Rough figures, taken from calculations and perturbed at random

compound & case & method & remark & transition level above valence band (+6/+4) [eV] \\
\hline
m-HfO2 & S in place of one O atom paired with interstitial Cu & approximate HSE06 & S_O–Cu_i(+6) may not be converged; a level of S_O–Cu_i may be missing & 1 \\